1. palladium(II) selenide (PdSe) (P42/mbc, tetragonal), interstitial hydrogen atom (H_i), growth conditions giving the lowest defect formation energy: ML-r2SCAN with HSE06 band edges (remark: further charges may be stable) formation energy with the Fermi level at midgap 0.50 eV
2. C5H4ClNO2 (P21/c), Cl vacancy, in the growth that favours it most: ML-r2SCAN with HSE06 band edges (remark: further charges may be stable) formation energy with the Fermi level at midgap 1.50 eV
3. Ba2Zr7O16 (R-3, rhombohedral), niobium replacing zirconium (Nb_Zr), growth conditions giving the lowest defect formation energy: ML-r2SCAN with HSE06 band edges (remark: further charges may be stable) formation energy with the Fermi level at midgap -0.50 eV
4. CaZrO3 (Pnma), interstitial Zn: an ML model of the study of a defect (r2SCAN, against HSE06's band edges, with one trapped carrier's self-interaction removed) (remark: further charges may be stable) ΔEf of the defect at midgap under optimal growth conditions for its formation 1.91 eV
5. Rb2Ag2HfTe4 (P42/mcm, tetragonal), interstitial beryllium atom (Be_i): an ML model of the study of a defect (r2SCAN+rVV10, against HSE06's band edges) (remark: further charges may be stable) ΔEf of the defect at midgap under optimal growth conditions for its formation 2.95 eV
6. ZnSiAsSb (Cc, monoclinic), vacancy on the silicon sublattice (V_Si), growth conditions giving the lowest defect formation energy: ML-r2SCAN with HSE06 band edges (remark: further charges may be stable) formation energy with the Fermi level at midgap 1.49 eV
7. CdSnClP (P21, monoclinic), interstitial lithium atom (Li_i), growth conditions giving the lowest defect formation energy: ML-r2SCAN+rVV10 with HSE06 band edges (remark: further charges may be stable) formation energy with the Fermi level at midgap 0.76 eV
8. ZnHfF6 (Cmme, orthorhombic), native zinc interstitial (Zn_i), growth conditions giving the lowest defect formation energy: ML-r2SCAN with HSE06 band edges (remark: further charges may be stable) formation energy with the Fermi level at midgap -0.50 eV
9. strontium pyrovanadate (Sr2V2O7) (C2/m, monoclinic), lanthanum replacing strontium (La_Sr), growth conditions giving the lowest defect formation energy: ML-r2SCAN with HSE06 band edges (remark: further charges may be stable) formation energy with the Fermi level at midgap -0.57 eV
10. Zn3Se2S (Cc, monoclinic), oxygen replacing selenium (O_Se), growth conditions giving the lowest defect formation energy: ML-r2SCAN with HSE06 band edges (remark: further charges may be stable) formation energy with the Fermi level at midgap 0.91 eV
11. AgTiPS5 (P-1, triclinic), titanium antisite on the phosphorus site (Ti_P), growth conditions giving the lowest defect formation energy: ML-r2SCAN with HSE06 band edges (remark: further charges may be stable) formation energy with the Fermi level at midgap 0.81 eV
12. Si9O17 (P31, trigonal), vacancy on the silicon sublattice (V_Si), growth conditions giving the lowest defect formation energy: ML-r2SCAN with HSE06 band edges (remark: further charges may be stable) formation energy with the Fermi level at midgap 2.75 eV
13. Ag2Li4Be2O5 (P42/mnm, tetragonal), native lithium interstitial (Li_i), growth conditions giving the lowest defect formation energy: ML-r2SCAN with HSE06 band edges (remark: further charges may be stable) formation energy with the Fermi level at midgap 1.93 eV
14. Bi2Al4O9 (Pbam, orthorhombic), lead replacing bismuth (Pb_Bi), growth conditions giving the lowest defect formation energy: ML-r2SCAN with HSE06 band edges (remark: further charges may be stable) formation energy with the Fermi level at midgap 0.34 eV
15. La4Ti2O7S3 (I41/amd, tetragonal), nitrogen replacing sulfur (N_S), growth conditions giving the lowest defect formation energy: ML-r2SCAN with HSE06 band edges (remark: further charges may be stable) formation energy with the Fermi level at midgap 2.83 eV
16. calcium zirconium sulfide (CaZrS3) (Pnma, orthorhombic), cobalt replacing zirconium (Co_Zr), growth conditions giving the lowest defect formation energy: ML-r2SCAN with HSE06 band edges (remark: further charges may be stable) formation energy with the Fermi level at midgap 1.70 eV